Estimates, from a fitted model

# ML-estimated band gap E_g [electronvolts]; ML-estimated characteristic Debye temperature [K]; ML-estimated volume per atom V₀ [Å³]; ML-estimated bulk modulus [GPa]
BiCl (bismuth chloride), 0.58 120 30.7 20
KCe₀.₇Y₀.₃Te₂O₆, 3.0 280 17.22 40
Al0.72Y0.28N, 4.2 660 11.82 160
Na₀.₀₁Ti₀.₉₉O₂ (sodium titanium oxide), 3.2 740 10.81 200
Sn₀.₉₄Ti₀.₀₆O₂ (tin titanium oxide), 3.9 560 11.79 210
H2HgI4, 2.6 93 32.2 10
Bi₂Te₀.₀₂Se₂.₉₈, 0.33 180 28.4 40
Li₀.₅Cu₀.₅GePb₁.₂₅S₄, 1.7 230 22.6 41
Cs2 Ge3 S10 Sb2, 2.5 190 27.7 19
LiYSe₂ (lithium yttrium selenide), 2.9 270 23.3 42
Sr₀.₀₅Mn₀.₉₅AsS, 1.2 300 19.18 46
Bi1 S8 Se2 V1, 1.2 190 24.4 18
BaSnS₃ (barium tin sulfide), 1.7 270 24.7 53
Pnma NaLiO, 4.9 610 11.07 59
CoHg₀.₉₈C₀.₀₂Se₂O₆, 3.3 240 14.22 43
Al₂.₂₅In₂.₀₈₅S₀.₇₅ (aluminum indium sulfide), 0.8 250 23.9 53
C3 La2 N6, 4.0 360 14.40 80
Zn0.94Hg0.06Se, 2.2 260 23.0 62
Cu5AsClO7, 1.9 330 12.88 79
Cd1 Sb2 Te4, 0.44 160 31.4 35
Gd6 In2 O9 S3, 3.5 340 16.25 120
Cd₀.₉₁Zn₀.₀₉O (cadmium zinc oxide), 2.6 340 12.91 150
BaMg2Se2, 2.0 250 26.7 41
O6 Ru1 Sb1 Ti1, 1.4 570 10.88 210
KInAg2I4O13, 3.3 220 16.31 36
Pb₀.₅Pt₀.₅Br₂ (lead platinum bromide) (Pnma, orthorhombic), 2.1 110 30.4 19
H1 N1 Zr1, 2.4 590 10.33 160
ZnAgP, 0.8 280 17.21 80
F3 O6 Pr3 Te1, 3.9 370 14.21 120
CuIn0.17Ga0.83S1.88Se0.12, 2.2 330 19.39 80
Cu₀.₇₈In₀.₄₄Ga₀.₅₆Se₂ (copper indium gallium selenide), 1.3 240 23.3 55
Rb₂HgAl₀.₄₅B₈.₅₅Se₉, 2.4 180 23.7 19